A machine-learned model estimated all of the following values to approximate the stated functional; they are not calculations or measurements. Some random noise has been added.

As for the complex formed when the O_i defect joins the InV complex in germanium, the capture energy (drop in energy on adding one neutral interstitial to the neutral cluster) with ML-HSE06 comes out at about 1.69 eV.
Entry for interstitial Mo adjacent to the P_O substitutional defect in litharge-type SnO: ML-HSE06 binding energy (energy released when two neutral defects form a neutral pair) = 1.6 eV.
The ML-HSE06 data give the pairwise binding energy for the nearest-neighbour pair of Y at a site normally held by Si and an extra Pd atom between lattice sites in SiC (F-43m) (remark: all defects neutral) as 2.1 eV.
Note on the As-on-Si substitution in the first coordination shell of one S atom in an interstitial position in silicon: pair binding strength (energy by which the neutral pair lies below its separate neutral constituents) with ML-HSE06 is 0.66 eV.
Checked the ML-HSE06 binding energy (neutral pair relative to its separate neutral parts, positive if bound) for θ-Al2O3 containing H occupying one O site and one B atom in an interstitial position as nearest neighbours and got about 1.8 eV.
The ML-HSE06 number for the total binding energy (energy released on assembling the neutral cluster from isolated neutral defects) of the Be3SeV cluster in silicon is 7.3 eV.
In the ML-r2SCAN description of TiN(001) bonded to N-ended TaN(10-12) (tungsten carbide structure) with an amount of S equivalent to 0.10 ML in between (remark: not checked against measurements), the impurity-modified work of separation is 0.9 J/m².
When SiGe (F-43m) containing the F_Ge substitutional defect and the Fe interstitial as nearest neighbours is treated with ML-HSE06, the binding energy (drop in energy from two distant neutral defects to one neutral pair) is 2.5 eV.
The defect-pair binding energy (all species neutral, positive for attraction) that ML-HSE06 assigns to Si (Fd-3m) with interstitial Ta sitting right next to Ge on the Si sublattice is 0.3 eV.
ML-r2SCAN | Au(001) in contact with rhenium diboride-type ReB2(10-10) across an interface containing N impurities at 6.2e14 cm⁻² (remark: not checked against measurements) | relaxed interfacial work of separation | 1.3 J/m2
If ML-HSE06 is used for Ni at an interstitial site bound to the vacancy-centred ZnV cluster in Ge (Fd-3m), the resulting capture energy (drop in energy on adding one neutral interstitial to the neutral cluster) is 2.8 eV.
For a system consisting of the Ni_Ge substitutional defect in the first coordination shell of the Te-on-Ge substitution in Ge, the ML-HSE06 neutral-pair binding energy (positive when the pair is more stable than its separate neutral parts) is about 1.76 eV.
Property: binding energy (neutral pair relative to its separate neutral parts, positive if bound); system: Al at an interstitial site as a nearest neighbour of the Ni_i defect in HfSiO4 (I41/amd); ML-HSE06 value: 0.0 eV.
